Surrogate-model predictions

At the ML-predicted r2SCAN+rVV10 level, P63/mmc Co(10-11) on Fm-3m KCl(110) (remark: this method failed a lab check: work of separation) shows an ideal work of separation (W_sep) of 0.58 J/m².

At the ML-predicted r2SCAN+rVV10 level, Ca(110) [Fm-3m] with a NbAu2(10-11) [P6/mmm] overlayer shows an ideal work of separation (W_sep) of 2.53 J/m².

According to ML-predicted r2SCAN+rVV10, HfO2(10-1) [P2_1/c] with a Ni3C(01-12) [R-3c] overlayer (remark: this method failed a lab check: work of separation) has an ideal work of separation (W_sep) of 1.67 J/m².

At the ML-predicted r2SCAN+rVV10 level, NiSi2(110) [Fm-3m] with a ZrSi2(021) [Cmcm] overlayer shows an ideal work of separation (W_sep) of 2.18 J/m².

According to ML-predicted r2SCAN+rVV10, SrTiO3(100) [Pm-3m] with a Gd3BiO3(100) [C2/m] overlayer has an ideal work of separation (W_sep) of 1.83 J/m².

At the ML-predicted r2SCAN+rVV10 level, R3m NiS(02-21) on Fm-3m K2Te(110) (remark: this method failed a lab check: work of separation) shows an ideal work of separation (W_sep) of 0.62 J/m².

According to ML-predicted r2SCAN+rVV10, GeSb2Te4(0001) [R-3m] with a Bi2Ru2O7(111) [Fd-3m] overlayer (remark: this method failed a lab check: work of separation) has an ideal work of separation (W_sep) of 0.63 J/m².

According to ML-predicted r2SCAN+rVV10, Y3TaO7(110) [C222_1] with a PtSe2(0001) [P-3m1] overlayer (remark: this method failed a lab check: work of separation) has an ideal work of separation (W_sep) of 0.53 J/m².